{"compound": "Cr9Ca2Sr", "space_group": "R-3m, no. 166", "method": "ML-r2SCAN meta-GGA", "plasma frequency along the direction where it is lowest [eV]": 1.03}
{"compound": "Co2RhW", "space_group": "Cmcm, no. 63", "method": "ML-r2SCAN meta-GGA", "plasma frequency along the direction where it is lowest [eV]": 2.31}
{"compound": "Ba4HfTa9O18", "space_group": "P4/mmm", "method": "ML-r2SCAN meta-GGA", "plasma frequency along the direction where it is lowest [eV]": 0.69}
{"compound": "Zr4VPd4P4", "space_group": "I4/m", "method": "ML-r2SCAN meta-GGA", "plasma frequency along the direction where it is lowest [eV]": 2.10}
{"compound": "IrScGe", "space_group": "Pnma, no. 62", "method": "ML-r2SCAN meta-GGA", "plasma frequency along the direction where it is lowest [eV]": 1.46}
{"compound": "Sc3Hf3FeAs2", "space_group": "P-62m", "method": "ML-r2SCAN meta-GGA", "plasma frequency along the direction where it is lowest [eV]": 1.59}
{"compound": "Cr32Ni3Al", "space_group": "Pmma", "method": "ML-r2SCAN meta-GGA", "plasma frequency along the direction where it is lowest [eV]": 1.11}
{"compound": "Zn3Pt2NiFe3", "space_group": "P-62m, no. 189", "method": "ML-r2SCAN meta-GGA", "plasma frequency along the direction where it is lowest [eV]": 4.94}